Machine-learning estimates for real and hypothetical materials:

ML-r2SCAN meta-GGA run on NaGe2N3 in P3_1, trigonal finished: shear modulus = 87 GPa
ML-r2SCAN+rVV10 run on ordered BeSe0.75S0.25 in Pmn2_1, orthorhombic finished: shear modulus = 59 GPa